Estimates, from a fitted model

Columns: ML-estimated characteristic Debye temperature [kelvins]; ML-estimated volume per atom [Å³]; ML-estimated melting point [K]; ML-estimated thermal conductivity [W/m·K]; ML-estimated formation enthalpy [eV/atom]
Eu₀.₈₁₆Ca₀.₁₄₄Fe₄Sb₁₁.₉₄: 280 22.6 1149 1.7 -0.21
Co2 Ir2 La1: 220 16.59 1696 12 -0.33
Nb0.6Zr0.4: 200 20.0 1962 16 -0.05
SrSiRh₁.₃₂Pd₁.₆₈: 270 17.80 1531 23 -0.76
Tb0.7Y0.3RhGa5: 340 17.89 1363 31 -0.60
Lu2CdPd2: 210 20.6 1484 28 -0.78
Ge6 Hg4 Pd7: 210 17.05 913 20 -0.36
Er3 Pt4: 220 19.68 1998 12 -1.21
Ba2 Bi1 O6 V1: 260 17.38 1511 1.3 -2.60
Ba4 Br4 H8 O2 Te1: 180 21.2 819 1.0 -1.56
Ga1 K1 Se3 Zn1: 200 26.7 1117 1.3 -1.04
Nd1 Si2 W2: 350 17.63 2285 16 -0.46
Nd1 Pb1 Pt1: 200 23.5 1693 9 -0.92
Fe1 Hf1 N1: 420 11.76 2260 10 -1.14
Bi6 Ni1 Te2: 130 30.0 722 3.8 -0.10
Bi2 Sr1 Zn1: 170 29.6 996 15 -0.54